Rough figures, taken from calculations and perturbed at random

approximate HSE06 run on c-In2O3, (W_In–Mg_In) defect complex finished: binding energy (positive if they attract) (between neutral defects) = 3 eV
approximate HSE06 run on θ-Al2O3 (space group C2/m), diffusion of interstitial P, q=+5 (remark: r2SCAN's barrier changed by +0.41 eV from the smaller supercell to the larger, so it may not be converged in the cell's size; In r2SCAN a form with the displaced host atom further from the guest, or the host further rearranged, lies up to 0.6 eV below the lowest compact form) finished: migration barrier (along [0 1 0]) = 2.54 eV
approximate HSE06 run on monoclinic ordered Hf0.5Zr0.5O2 (space group Pc), (Sc_Hf–F_O) defect complex, alloy in an ordered configuration finished: binding energy (positive if they attract) (F_O(0) + Sc_Hf(-1) → F_O–Sc_Hf(-1)) = 0.27 eV
approximate HSE06 run on InGaZnO4 (space group P2/m), Ga on Zn's site next to Zn on Ga's site, an ordered alloy finished: binding energy (positive if they attract) (between neutral defects) = 2.89 eV
approximate HSE06 run on C (space group Fd-3m), N on C's site next to a vacancy of C finished: transition level above valence band (-1/-2) = 5.02 eV
approximate HSE06 run on zinc-blende Si0.5Ge0.5, (P_Si–C_Si) defect complex, alloy in an ordered configuration (remark: C_Si–P_Si(+1) can rearrange into a lower defect; C_Si(0) can rearrange into a lower defect; P_Si(+1) can rearrange into a lower defect) finished: binding energy (positive if they attract) (Fermi level at the conduction band's bottom) = -0.19 eV
approximate HSE06 run on 4H-SiC (space group P63mc), P on C's site next to interstitial N finished: transition level above valence band (+2/0) = 0.98 eV
approximate HSE06 run on cubic GaSb, (H_i–Va_Ga) defect complex finished: transition level above valence band (-1/-2) = 0.22 eV
approximate HSE06 run on tungstenite (WS2) (space group P6_3/mmc), (C_S–C_S) defect complex finished: binding energy (positive if they attract) (Fermi level at the conduction band's bottom) = 0.28 eV
approximate HSE06 run on rutile GeO2 (space group P4_2/mnm), (N_O–As_Ge) defect complex (remark: As_Ge–N_O(+6) may not be converged; the host may rearrange around As_Ge–N_O(+6); N_O(+5) can rearrange into a lower defect; N_O(+5) may not be converged; the host may rearrange around N_O(+5)) finished: binding energy (positive if they attract) (As_Ge(+1) + N_O(+5) → As_Ge–N_O(+6)) = -0.53 eV
approximate HSE06 run on bixbyite Y2O3, (Ge_Y–Ge_Y) defect complex finished: binding energy (positive if they attract) (Ge_Y(-1) + Ge_Y(-1) → Ge_Y–Ge_Y(-2)) = 0.36 eV
approximate HSE06 run on wurtzite AlN (space group P6_3mc), (Zr_Al–Zr_Al) defect complex finished: binding energy (positive if they attract) (Zr_Al(+1) + Zr_Al(+1) → Zr_Al–Zr_Al(+2)) = -0.58 eV
approximate HSE06 run on h-BN (space group P6_3/mmc), (Mg_B–Be_B) defect complex (remark: Be_B–Mg_B(-1) has rearranged away from the named sites) finished: binding energy (positive if they attract) (Be_B(-1) + Mg_B(0) → Be_B–Mg_B(-1)) = 0.91 eV
approximate HSE06 run on β-Si3N4 (space group P63/m), Hf on Si's site next to a vacancy of Si (remark: the host may rearrange around Hf_Si–v_Si(-2); Hf_Si–v_Si(-4) may not be converged; Hf_Si–v_Si can rearrange into a lower defect) finished: transition level above valence band (-2/-4) = 3 eV
approximate r2SCAN run on hcp Ti (space group P6_3/mmc), diffusion of the Zr_Ti-Va_Ti complex finished: migration barrier (in all three dimensions) = 1.15 eV
approximate HSE06 run on zinc-blende GaAs (space group F-43m), Ga on As's site next to Te on As's site finished: transition level above valence band (+1/0) = 0.35 eV
approximate HSE06 run on diamond cubic Si (space group Fd-3m), (S_Si–Au_Si) defect complex finished: transition level below conduction band (+1/0) = 0.57 eV
approximate HSE06 run on baddeleyite-type HfO2, (Mg_Hf–Lu_Hf) defect complex (remark: the host may rearrange around Lu_Hf–Mg_Hf(+2); the host may rearrange around Lu_Hf–Mg_Hf(+1)) finished: transition level above valence band (+2/+1) = -0.26 eV
approximate HSE06 run on molybdenite (MoS2) (space group P6_3/mmc), (N_S–N_S) defect complex (remark: N_S–N_S(-2) has its parts in two layers) finished: binding energy (positive if they attract) (Fermi level at the conduction band's bottom) = -0.18 eV
approximate HSE06 run on wurtzite ZnO (space group P63mc), vacancy of Zn next to a vacancy of Zn (remark: v_Zn–v_Zn(-4) may not be converged) finished: transition level below conduction band (-3/-4) = 0.23 eV
approximate HSE06 run on Si2N2O (space group Cmc21), O on N's site next to a vacancy of N (remark: v_N can rearrange into a lower defect) finished: binding energy (positive if they attract) (O_N(+1) + v_N(+1) → O_N–v_N(+2)) = -0.32 eV
approximate HSE06 run on rutile TiO2 (space group P4_2/mnm), diffusion of the Cl_O-Va_O complex, q=+3 finished: migration barrier (in all three dimensions) = 1.74 eV
approximate HSE06 run on c-BAs, (H_i–Be_B) defect complex finished: binding energy (positive if they attract) (Be_B(-1) + H_i(-1) → Be_B–H_i(-2)) = -0.4 eV
approximate r2SCAN run on garnet Y3Al5O12 (space group Ia-3d), diffusion of interstitial Au, q=+1 finished: migration barrier (in all three dimensions) = 1.31 eV